Estimated by a model fitted to DFT

{"compound": "β-Ga2O3", "space_group": "C2/m", "system": "vacancy left by a missing O atom and the Mo-on-Ga substitution on neighbouring sites", "method": "estimated HSE06", "energy gain upon Mo_Ga(+2) + v_O(+2) → Mo_Ga–v_O(+4) [eV]": -1.22}